Machine-learning estimates, not calculations

Task: estimate the ML-r²SCAN+rVV10 result for the HfS₃(001)/Li₂S(110) interface.
Answer: work of separation 0.27 J/m²

Task: estimate the ML-r²SCAN+rVV10 result for Rh(111) on ZrN(110) (rock salt structure) (remark: this method has passed no lab check, and failed one on pairs that react).
Answer: work of separation 4.14 J/m²

Task: estimate the ML-r²SCAN+rVV10 result for the Ti₅Si₄(101)/V₃Ge(100) interface.
Answer: work of separation 3.89 J/m²

Task: estimate the ML-r²SCAN+rVV10 result for Au(001) on W2C(111) (ζ-Fe2N structure) (remark: this method has passed no lab check, and failed one on pairs that react).
Answer: work of separation 3.03 J/m²

Q: What does ML-r²SCAN+rVV10 give for P4/mmm SrNb4O6(001) on I4/mmm Pt2Si(101)?
A: The work of separation is 1.77 J/m².

Task: estimate the ML-r²SCAN+rVV10 result for the Te(101̄0)/ZnGa₂O₄(100) interface.
Answer: work of separation 0.45 J/m²

Q: What does ML-r²SCAN+rVV10 give for the NiSi₂(111)/Th₃N₄(0001) interface (remark: this method failed a lab check: work of separation)?
A: The work of separation is 2.63 J/m².

Task: estimate the ML-r²SCAN+rVV10 result for the Ta₂Te₃(201̄)/TaN(101̄1) [P6̄2m] interface.
Answer: work of separation 0.85 J/m²

Q: What does ML-r²SCAN+rVV10 give for Pnnm CuSe2(010) on P63mc CdSe(10-10) (remark: this method failed a lab check: work of separation)?
A: The work of separation is 0.29 J/m².

Q: What does ML-r²SCAN+rVV10 give for the Tm(101̄0)/Ni₃C(112̄3) interface?
A: The work of separation is 4.4 J/m².

Task: estimate the ML-r²SCAN+rVV10 result for Cmcm FeAl6(001) on Pm-3m PaIr3(110).
Answer: work of separation 5.25 J/m²

Q: What does ML-r²SCAN+rVV10 give for the YCu₅(101̄0)/BaTe(100) interface (remark: this method failed a lab check: work of separation)?
A: The work of separation is 0.97 J/m².